A fitted model's guesses for materials that may not exist

AlAs1−xPx (x = 0.3125)/InP heterostructure grown on InAs(001) / ML-HSE06 + spin-orbit coupling (remark: this method failed a lab check) / conduction-band edge of the second layer above that of the first layer: -0.20 eV
a-(Pb0.73Ba0.27)O / ML-r2SCAN+rVV10 (remark: a learned potential made the glass) / mass density ρm: 7.27 g/cm3
K3GeTe3 in C2/c / ML-G0W0 with spin-orbit coupling / estimated band gap Eg: 2.50 eV
(11-20)-oriented Y3CrAl3Sn2 surface in P-62m / ML-r²SCAN / work function Φ: 3.68 eV